Approximate values: calculated results with some random noise added.

The transition level (+5/+3) above Ev that approximate DFT-r2SCAN assigns to Mg on Zr's site next to N on O's site in monoclinic ZrO2 (P21/c) (remark: Mg_Zr–N_O(+5) has rearranged away from the named sites; Mg_Zr–N_O(+5) may not be converged) is 0.2 eV.
Approximate DFT-HSE06 puts the acceptor ionization energy (0/-1) for a pair made of Ti replacing Mo and F replacing S (Ti_{Mo}–F_{S}) in 2H-MoS2 (P63/mmc) at about 0.60 eV.
In the case of a pair made of the In vacancy and N replacing P (V_{In}–N_{P}) in zinc-blende InP (remark: N_P–v_In(+3) can rearrange into a lower defect; the host may rearrange around N_P–v_In(+3); N_P–v_In(+1) can rearrange into a lower defect; the host may rearrange around N_P–v_In(+1); N_P–v_In can rearrange into a lower defect), the transition level (+3/+1) above Ev from approximate DFT-HSE06 is 0.2 eV.
Going by approximate DFT-HSE06, the transition level (+5/+3) above Ev for a pair made of Y replacing Hf and C replacing O (Y_{Hf}–C_{O}) in monoclinic HfO2 (P21/c) (remark: C_O–Y_Hf(+5) has rearranged away from the named sites; C_O–Y_Hf(+5) may not be converged) should be about 2.7 eV.
The transition level (0/-2) above Ev obtained with approximate DFT-HSE06 for a pair made of Sc replacing Hf and Al replacing Hf (Sc_{Hf}–Al_{Hf}) in o-HfO2 (Pca21) (remark: the host may rearrange around Al_Hf–Sc_Hf(0)) is 1.3 eV.
System: O on N's site in h-BN (P63/mmc); functional: approximate DFT-r2SCAN; donor level (+1/0) above Ev: about 3.7 eV.
With the approximate PBE0 functional, the triple acceptor level (-2/-3) above Ev for the N vacancy (V_{N}) in beta-Si3N4 works out to about 5.5 eV.
In approximate DFT-HSE06, the donor level (+1/0) above Ev associated with a pair made of H at an interstitial site and Mo replacing W (H_{i}–Mo_{W}) in tungstenite (WS2) (P63/mmc) is 0.69 eV.
Checked the approximate DFT-r2SCAN transition level (-3/-4) above Ev for a pair made of Y replacing Zr and Ta replacing Hf (Y_{Zr}–Ta_{Hf}) in ordered Hf0.5Zr0.5O2 (Pc, an ordered alloy) (remark: some electrons of Ta_Hf–Y_Zr(-3) may be the host's own; some electrons of Ta_Hf–Y_Zr(-4) may be the host's own) and got about 4.9 eV.
System: a Zn substitutional (Zn_{Si}) in diamond cubic Si (Fd-3m) (remark: at or just beyond a band edge in HSE06); functional: approximate DFT-r2SCAN; donor level (+1/0) above Ev: -0.4 eV.
Going by approximate PBE0, the transition level (+1/-1) above Ev for a pair made of H at an interstitial site and Y replacing Al (H_{i}–Y_{Al}) in wurtzite AlN (P63mc) should be about 3.97 eV.
For a system consisting of Si on N's site next to a vacancy of N in β-Si3N4 (P63/m) (remark: Si_N–v_N(-4) may not be converged; at or just beyond a band edge in HSE06), the approximate PBE0 transition level (-3/-4) above Ev is about 5.8 eV.
Note that the approximate DFT-HSE06 triple acceptor level (-2/-3) above Ev for a pair made of Ta replacing Hf and Si replacing Hf (Ta_{Hf}–Si_{Hf}) in m-HfO2 (remark: some electrons of Si_Hf–Ta_Hf(-2) may be the host's own; some electrons of Si_Hf–Ta_Hf(-3) may be the host's own) is about 5.22 eV.
For the transition level (+1/-3) above Ev of a pair made of C replacing O and Al replacing Zr (C_{O}–Al_{Zr}) in monoclinic ZrO2, approximate PBE0 yields 4.13 eV.
The transition level (+4/+2) above Ev obtained with approximate DFT-HSE06 for a pair made of the Al vacancy and N replacing O (V_{Al}–N_{O}) in alpha-Al2O3 (remark: N_O–v_Al(+2) can rearrange into a lower defect; N_O–v_Al can rearrange into a lower defect) is about 0.92 eV.
Note that the approximate PBE0 donor level (+1/0) above Ev for a pair made of Mg replacing Al and Mg replacing Al (Mg_{Al}–Mg_{Al}) in wurtzite AlN is 0.39 eV.
The approximate PBE0 result for the donor level (+1/0) above Ev of a pair made of Y replacing Hf and Y replacing Hf (Y_{Hf}–Y_{Hf}) in monoclinic HfO2 (P21/c) (remark: the host may rearrange around Y_Hf–Y_Hf(+1)) is about 0.40 eV.
The approximate DFT-r2SCAN prediction for the transition level (+1/-1) above Ev of S replacing N (S_{N}) in cubic BN (remark: at or just beyond a band edge in HSE06) is about 5.1 eV.
